Compound	Symmetry	System	Theory	Remark	Result
ordered In0.75Ga0.25Sb	I-42m	hydrogen at an interstitial site (H_i), at the allowed chemical potentials that minimize its formation energy	ML-r²SCAN+rVV10 with HSE06 band edges	further charges may be stable	formation energy at the VBM for charge state -1 2.46 eV
amorphous Zr28.3Hf7.1O52.3N12.3	-	-	ML-r²SCAN with HSE06's shift	a learned potential made the glass; this method failed a lab check	n (λ = 633 nm) 2.342